Surrogate-model predictions

Calculations on Cd on Zr's site next to Ge on Zr's site in Hf0.5Zr0.5O2 in hafnia's polar orthorhombic form, with Hf and Zr in alternate (001) planes with ML-HSE06 (remark: shallow levels aren't counted) yield a location of ε(+1/0) above the valence band edge of 0.65 eV. Calculations on the Cu_Zr-La_Zr pair in monoclinic ZrO2 with ML-HSE06 yield a binding energy with pair and constituents neutral of 1.44 eV. Calculations on Fe at an In site beside B substituting for In in bixbyite In2O3 with estimated HSE06 yield a binding energy of the neutral pair of 0.05 eV. Calculations on a complex of barium at a gallium site and an yttrium atom occupying a gallium site in wurtzite GaN with ML-HSE06 yield a reaction energy gain for Ba_Ga(-1) + Y_Ga(0) → Ba_Ga–Y_Ga(-1) of 0.04 eV. With ML-HSE06, we obtain for tin substituting for aluminum next to tin at an aluminum site in zinc-blende AlAs (F-43m) a binding energy (attraction positive) for Sn_Al(+1) + Sn_Al(+1) + e⁻ → Sn_Al–Sn_Al(+1) of -0.27 eV. Calculations on a complex of substitutional W on the Ga sublattice and an extra, interstitial Li atom in β-Ga2O3 (C2/m) with ML-predicted HSE06 (remark: shallow levels aren't counted) yield a thermodynamic +4/+3 level above the valence band of 1.48 eV. Calculations on the nearest-neighbour pair of a single Hf atom replacing B and the Mo-on-B substitution in c-BN with ML-HSE06 (remark: shallow levels aren't counted) yield a thermodynamic +4/+3 level above the valence band of 0.35 eV. Calculations on a complex of a V_N vacancy and an O interstitial in β-Si3N4 with estimated HSE06 (remark: shallow levels aren't counted) yield a +1/-1 ionization level above the VBM of 1.88 eV. Calculations on Ga migration by the vacancy mechanism in Ge (Fd-3m) (diamond-cubic, on Ge's site, paired with a vacancy of Ge, charge +1) with estimated r2SCAN yield a kinetic barrier to long-range diffusion of 1.11 eV. Calculations on P on As moving with a neighbouring V_As in the +3 charge state in zinc-blende GaAs with ML-predicted r2SCAN yield a migration barrier of 2.14 eV. With estimated HSE06, we obtain for substitutional Ti on the Hf site as a nearest neighbour of one As atom in place of a host Hf atom in polar orthorhombic HfO2 a binding energy (positive if they attract) (As_Hf(+1) + Ti_Hf(0) → As_Hf–Ti_Hf(+1)) of 0.33 eV. Calculations on the La_Hf-Sn_Hf pair in HfSiO4 (I41/amd) with surrogate HSE06 yield a complex binding energy, La_Hf(-1) + Sn_Hf(0) → La_Hf–Sn_Hf(-1) of 0.08 eV. Calculations on interstitial As diffusion in ZnSe (F-43m) (zinc-blende, charge +1) with estimated r2SCAN yield an activation energy for migration of 0.57 eV. With surrogate HSE06, we obtain for a complex of Zr at a C site and an extra, interstitial N atom in 4H-SiC (P63mc) (remark: shallow levels aren't counted) a transition level above valence band (0/-1) of 2.26 eV. Calculations on a nearest-neighbor pair of an extra, interstitial silicon atom and a Ni_i interstitial in silicon with ML-predicted HSE06 yield a pair binding energy for a Fermi level at the valence band's top of 0.45 eV. Calculations on substitutional Mg on the B site paired with F substituting for As at nearest-neighbour distance in cubic BAs (F-43m) with ML-HSE06 (remark: shallow levels aren't counted) yield a +1/0 ionization level above the VBM of 0.75 eV. Calculations on a nearest-neighbor pair of N on the O site and substitutional La on the Ga sublattice in InGaZnO4 (P2/m) (an ordered alloy) with surrogate HSE06 yield a binding energy for all-neutral constituents of -0.19 eV. With ML-HSE06, we obtain for the P_O-V_O pair in alpha-Al2O3 (R-3c) (remark: shallow levels aren't counted) a ε(-2/-3) referenced to the valence band edge of 7.99 eV. With ML-HSE06, we obtain for Sn occupying one C site as a nearest neighbour of the Cr interstitial in C (Fd-3m) a Fermi-level-dependent binding energy at the valence band's top of 0.77 eV. With estimated r2SCAN, we obtain for Nb in interstitial configuration in the +2 charge state in zinc-blende InP a rate-limiting migration barrier of 1.51 eV. With estimated HSE06, we obtain for magnesium at a silicon site paired with oxygen substituting for nitrogen in orthorhombic Si2N2O a complex binding energy for total charge -1 of 3.07 eV. Calculations on the B_Sr-F_O pair in tetragonal SrTiO3 with ML-estimated HSE06 yield an association energy for B_Sr(-1) + F_O(+1) → B_Sr–F_O(0) of 0.2 eV. Calculations on the first-neighbour pair formed by the W monovacancy and substitutional P on the W site in bulk 2H-WS2 with estimated HSE06 (remark: shallow levels aren't counted) yield a 0/-1 level relative to the VBM of 0.25 eV. With estimated r2SCAN, we obtain for diffusing P interstitials with charge +1 in AlN (P63mc) (wurtzite) a kinetic barrier to long-range diffusion of 1.24 eV.